Machine-learning estimates, not calculations

4H-SiC, 1NN complex of Na substituting for C with substitutional C on the Si site
functional: estimated HSE06
remark: shallow levels aren't counted
-1/-2 charge-state transition energy above the VBM: 2.22 eV